Surrogate-model predictions

crystal  functional  remark  work of separation [J/m²]
Zr<sub>3</sub>AlN(001) on a SrTl(100) substrate  ML-predicted r²SCAN+rVV10  -  2.1
Ag(100) on a NbGa<sub>3</sub>(112) substrate  ML-predicted r²SCAN+rVV10  -  2.1
CoB(210) on a Na<sub>2</sub>S(111) substrate  ML-predicted r²SCAN+rVV10  this method failed a lab check: work of separation  0.7
Fm-3m SrTe(100) on Pnma P2O5(100)  ML-predicted r²SCAN+rVV10  -  0.4
Ru(0001) on a KLaO<sub>2</sub>(0001) substrate  ML-predicted r²SCAN+rVV10  this method failed a lab check: work of separation  0.6
Ca(111) on Sn-terminated Zr<sub>2</sub>SnC(0001)  ML-predicted r²SCAN+rVV10  this method has passed no lab check, and failed one on pairs that react  2.4
P-3m1 NiTe2(0001) on Pm-3m MgAu(110)  ML-predicted r²SCAN+rVV10  -  1
Ti<sub>2</sub>InN(0001) on a K<sub>2</sub>S(111) substrate  ML-predicted r²SCAN+rVV10  this method failed a lab check: work of separation  0.5
FePt(001) on a Rb<sub>2</sub>PtC<sub>2</sub>(10-10) substrate  ML-predicted r²SCAN+rVV10  this method failed a lab check: work of separation  0.5
FeB(001) on a NbP(101) substrate  ML-predicted r²SCAN+rVV10  -  3.2
La(111) on La<sub>2</sub>SiO<sub>5</sub>(−101)  ML-predicted r²SCAN+rVV10  this method failed a lab check: a work of adhesion's change between two substrates  1.2
GaP(111)B on a K<sub>2</sub>O(111) substrate  ML-predicted r²SCAN+rVV10  -  1.5
YPt<sub>2</sub>(110) on an YGa<sub>2</sub>(10-11) substrate  ML-predicted r²SCAN+rVV10  -  2.9
ScAl<sub>3</sub>(100) on a TiSe<sub>2</sub>(0001) substrate  ML-predicted r²SCAN+rVV10  -  1.2
Ni(111) on a PbZrO<sub>3</sub>(100) substrate  ML-predicted r²SCAN+rVV10  this method failed a lab check: work of separation  1
NiSi<sub>2</sub>(110) on a TaB<sub>2</sub>(10-11) substrate  ML-predicted r²SCAN+rVV10  -  2.3
Ru(10-10) on a LiGa(100) substrate  ML-predicted r²SCAN+rVV10  -  3.1
K<sub>3</sub>As(0001) on a BaSnO<sub>3</sub>(100) substrate  ML-predicted r²SCAN+rVV10  -  1.4
Sr<sub>2</sub>ZnN<sub>2</sub>(001) on a BaZrO<sub>3</sub>(100) substrate  ML-predicted r²SCAN+rVV10  -  1.1
RbLaO<sub>2</sub>(0001) on a CaPtO<sub>3</sub>(010) substrate  ML-predicted r²SCAN+rVV10  -  1
Cr<sub>5</sub>B<sub>3</sub>(112) on a NdGa<sub>2</sub>(10-11) substrate  ML-predicted r²SCAN+rVV10  -  3.5
trigonal La<sub>2</sub>O<sub>3</sub>(0001) on a Ga<sub>2</sub>AsP(100) [zincblende (110)] substrate  ML-predicted r²SCAN+rVV10  -  0.9
Nb<sub>5</sub>Te<sub>4</sub>(110) on a CaAg(010) substrate  ML-predicted r²SCAN+rVV10  -  0.9
LiPb(11-20) on a Cr<sub>2</sub>O<sub>3</sub>(0001) substrate  ML-predicted r²SCAN+rVV10  this method failed a lab check: work of separation  2.1
AgTaF<sub>6</sub>(001) on a MgSiN<sub>2</sub>(100) substrate  ML-predicted r²SCAN+rVV10  -  1.3
CoPt(101) on a LaRu<sub>2</sub>(111) substrate  ML-predicted r²SCAN+rVV10  -  3.4
YbIn(110) on a Co<sub>2</sub>Si(100) substrate  ML-predicted r²SCAN+rVV10  -  3.1
Cu(001) on Si-terminated RuSi(111)  ML-predicted r²SCAN+rVV10  this method has passed no lab check, and failed one on pairs that react  3.3
Ti<sub>2</sub>N(111) on a Mo<sub>2</sub>C(010) substrate  ML-predicted r²SCAN+rVV10  -  4.6
Mn<sub>2</sub>Au(001) on a ZrC(100) substrate  ML-predicted r²SCAN+rVV10  -  3.6
Y<sub>2</sub>BiO<sub>2</sub>(001) on a ThIr<sub>5</sub>(10-10) substrate  ML-predicted r²SCAN+rVV10  -  3.7
Pnma PdSi(011) on Fm-3m Au(100)  ML-predicted r²SCAN+rVV10  -  2.5